Surrogate-model predictions

formula & method & remark & work of separation [J/m²] \\
\hline
Pm-3m HoRh(111) on Fm-3m Cs2PtCl6(111) & ML-predicted r2SCAN+rVV10 & this method failed a lab check: work of separation & 1.44 \\
hexagonal Ti2InN(10-10) deposited on stannite-type Cu2CdSnTe4(101) & ML-predicted r2SCAN+rVV10 & this method failed a lab check: work of separation & 1.28 \\
R-3 NaBiO3(0001) on Fm-3m K2SiF6(111) & ML-predicted r2SCAN+rVV10 & - & 0.6 \\
SnSe(100) [Pnma] deposited on cubic CsBr(110) & ML-predicted r2SCAN+rVV10 & - & 0.31 \\
cubic RuSi(100) deposited on monoclinic NdPO4(010) & ML-predicted r2SCAN+rVV10 & - & 0.72 \\
CaO(001)–Nb(110) interface & ML-predicted r2SCAN+rVV10 & this method failed a lab check: a work of adhesion's change between two substrates & 1.13 \\
tetragonal TaO2(110) deposited on tetragonal FeNi(001) & ML-predicted r2SCAN+rVV10 & - & 2.27 \\
C2/m NbSb2(001) on I-42d SiO2(110) & ML-predicted r2SCAN+rVV10 & this method failed a lab check: work of separation & 1.87 \\
orthorhombic perovskite SrNbO3(010) deposited on tetragonal AlInAs2(001) [zincblende (100)] & ML-predicted r2SCAN+rVV10 & this method failed a lab check: work of separation & 1.45 \\
tetragonal TiAl(001) deposited on kesterite-type Cu2ZnSnS4(001) & ML-predicted r2SCAN+rVV10 & this method failed a lab check: work of separation & 3.97 \\
CrB-type TaB(001) deposited on hexagonal Hf(10-11) & ML-predicted r2SCAN+rVV10 & - & 4.67 \\
cubic FeRh(100) deposited on α-Ti3SiC2(0001) & ML-predicted r2SCAN+rVV10 & - & 4.35 \\
trigonal Sc2C(0001) deposited on rhombohedral Bi4Se3(0001) & ML-predicted r2SCAN+rVV10 & - & 2.6 \\
tetragonal Nb5Si3(101) deposited on cubic TiC(100) & ML-predicted r2SCAN+rVV10 & - & 2.83 \\
Fd-3m SrPd2(110) on Pm-3m NiAl(110) & ML-predicted r2SCAN+rVV10 & - & 2.78 \\
tetragonal LaCuOS(001) deposited on tetragonal BaO2(001) & ML-predicted r2SCAN+rVV10 & - & 1.08 \\
Fm-3m YSe(100) on Im-3m Na(100) & ML-predicted r2SCAN+rVV10 & - & 0.46 \\
monoclinic NbAs2(001) deposited on monoclinic InNbO4(010) & ML-predicted r2SCAN+rVV10 & this method failed a lab check: work of separation & 2 \\
rhombohedral NaYS2(10-14) deposited on cubic SrO(100) & ML-predicted r2SCAN+rVV10 & - & 0.7 \\
orthorhombic La2TiO5(100) deposited on orthorhombic Sb2S3(100) & ML-predicted r2SCAN+rVV10 & - & 0.89 \\
Pt3Sn(111) on Ti-ended Ti2SnC(0001) (211 MAX structure) & ML-predicted r2SCAN+rVV10 & this method has passed no lab check, and failed one on pairs that react & 4.87 \\
Fm-3m Ir(100) on Pnma PbBr2(001) & ML-predicted r2SCAN+rVV10 & this method failed a lab check: work of separation & 1.25 \\
cubic SnF3(100) deposited on post-perovskite CaPtO3(011) & ML-predicted r2SCAN+rVV10 & - & 1.19 \\
cubic Na2S(111) deposited on cubic CaF2(111) & ML-predicted r2SCAN+rVV10 & - & 0.29 \\
tetragonal Ba2Nb5O9(001) deposited on tetragonal Hf2Si(001) & ML-predicted r2SCAN+rVV10 & - & 2.89 \\
P63/mmc Zn(0001) on P-3m1 CaZn2As2(0001) & ML-predicted r2SCAN+rVV10 & this method failed a lab check: work of separation & 0.87 \\
Pnma SrCaSi(001) on R-3m RbSmS2(0001) & ML-predicted r2SCAN+rVV10 & - & 0.7 \\
tetragonal Pt2Si(101) deposited on orthorhombic CrB(111) & ML-predicted r2SCAN+rVV10 & - & 2.94 \\
Im-3m K(110) on P21/c La2SiO5(010) & ML-predicted r2SCAN+rVV10 & this method failed a lab check: work of separation & 0.55 \\
R-3m Tl2O(0001) on Fm-3m PbS(100) & ML-predicted r2SCAN+rVV10 & - & 0.44 \\
monoclinic Lu2WO6(001) deposited on cubic LiBr(110) & ML-predicted r2SCAN+rVV10 & - & 1.14 \\
rhombohedral Ni3Se2(01-12) deposited on hexagonal V2AlC(10-10) & ML-predicted r2SCAN+rVV10 & - & 1.49 \\